Estimated by a model fitted to DFT

Within ML-predicted r²SCAN+rVV10, a cubic Fe$_{3}$Si(110)/trigonal Ni$_{2}$In$_{3}$(01-11) junction is found to have a work of separation W$_{sep}$ of 2.45 J/m^2.
Within ML-predicted r²SCAN+rVV10, a cubic PdSb$_{2}$(100)/cubic KZnF$_{3}$(100) junction (remark: this method failed a lab check: work of separation) is found to have a work of separation W$_{sep}$ of 0.44 J/m^2.
Within ML-predicted r²SCAN+rVV10, a cubic TbHg(111)/hexagonal BaAl$_{2}$O$_{4}$(0001) junction (remark: this method failed a lab check: work of separation) is found to have a work of separation W$_{sep}$ of 2.58 J/m^2.
a cubic Mo(110)/rhombohedral GeSb$_{2}$Te$_{4}$(0001) junction was studied in ML-predicted r²SCAN+rVV10 (remark: this method failed a lab check: work of separation), where its work of separation W$_{sep}$ equals 1.89 J/m^2.
Fm-3m Al(110) on Pm-3m ThRh3(100) was studied in ML-predicted r²SCAN+rVV10, where its work of separation W$_{sep}$ equals 5.62 J/m^2.
Within ML-predicted r²SCAN+rVV10, a tetragonal V$_{5}$Si$_{3}$(100)/cubic RbCl(100) junction (remark: this method failed a lab check: work of separation) is found to have a work of separation W$_{sep}$ of 0.75 J/m^2.
Within ML-predicted r²SCAN+rVV10, a trigonal Zr$_{5}$Te$_{6}$(10-11)/cubic SrZrO$_{3}$(110) junction (remark: this method failed a lab check: work of separation) is found to have a work of separation W$_{sep}$ of 0.99 J/m^2.
Within ML-predicted r²SCAN+rVV10, P6/mmm YB2(10-11) on P41212 Ti5Si4(101) is found to have a work of separation W$_{sep}$ of 2.82 J/m^2.
a cubic HfO$_{2}$(111)/rhombohedral GeSb$_{2}$Te$_{4}$(0001) junction was studied in ML-predicted r²SCAN+rVV10, where its work of separation W$_{sep}$ equals 0.35 J/m^2.
a rhombohedral Bi$_{3}$Se$_{4}$(0001)/tetragonal Cu$_{2}$CdGeTe$_{4}$(110) junction was studied in ML-predicted r²SCAN+rVV10 (remark: this method failed a lab check: work of separation), where its work of separation W$_{sep}$ equals 0.38 J/m^2.
Within ML-predicted r²SCAN+rVV10, a cubic Cu$_{3}$Au(111)/tetragonal WSi$_{2}$(001) junction is found to have a work of separation W$_{sep}$ of 3.06 J/m^2.
the Y(0001)/TiSi$_{2}$(001) (C54 type) interface was studied in ML-predicted r²SCAN+rVV10 (remark: this method has passed no lab check, and failed one on pairs that react), where its work of separation W$_{sep}$ equals 2.86 J/m^2.
a hexagonal Ru(10-11)/orthorhombic Pd$_{3}$B(001) junction was studied in ML-predicted r²SCAN+rVV10, where its work of separation W$_{sep}$ equals 3.93 J/m^2.
a tetragonal NbGa$_{3}$(112)/orthorhombic Sr$_{2}$Sn(100) junction was studied in ML-predicted r²SCAN+rVV10 (remark: this method failed a lab check: work of separation), where its work of separation W$_{sep}$ equals 1.33 J/m^2.
a cubic Nb$_{3}$Pt(110)/orthorhombic La$_{3}$TaO$_{7}$(100) junction was studied in ML-predicted r²SCAN+rVV10 (remark: this method failed a lab check: work of separation), where its work of separation W$_{sep}$ equals 2.5 J/m^2.
P213 FeSi(110) on P3121 BeF2(10-11) was studied in ML-predicted r²SCAN+rVV10, where its work of separation W$_{sep}$ equals 0.59 J/m^2.
Within ML-predicted r²SCAN+rVV10, C2/c Cu6Sn5(110) on P6/mmm YCu5(11-21) is found to have a work of separation W$_{sep}$ of 2.6 J/m^2.
Within ML-predicted r²SCAN+rVV10, a tetragonal Ni$_{3}$P(110)/orthorhombic Cr$_{3}$C$_{2}$(101) junction is found to have a work of separation W$_{sep}$ of 3.45 J/m^2.
an orthorhombic AlTaO$_{4}$(010)/cubic BaSe(100) junction was studied in ML-predicted r²SCAN+rVV10, where its work of separation W$_{sep}$ equals 1.37 J/m^2.
Within ML-predicted r²SCAN+rVV10, Pm-3m Ti3AlN(110) on Pn-3m Cu2O(110) (remark: this method failed a lab check: work of separation) is found to have a work of separation W$_{sep}$ of 3.84 J/m^2.
Within ML-predicted r²SCAN+rVV10, a tetragonal NbPd$_{3}$(001)/cubic InSb(110) junction (remark: this method failed a lab check: work of separation) is found to have a work of separation W$_{sep}$ of 2.25 J/m^2.
Within ML-predicted r²SCAN+rVV10, Fd-3m LuRh2(110) on Fm-3m CoSi2(110) is found to have a work of separation W$_{sep}$ of 4.19 J/m^2.
Within ML-predicted r²SCAN+rVV10, P-3m1 ZrTe2(0001) on C2/m TaAs2(10-1) is found to have a work of separation W$_{sep}$ of 0.33 J/m^2.
a cubic NbC(100)/monoclinic As$_{2}$Se$_{3}$(010) junction was studied in ML-predicted r²SCAN+rVV10 (remark: this method failed a lab check: work of separation), where its work of separation W$_{sep}$ equals 0.52 J/m^2.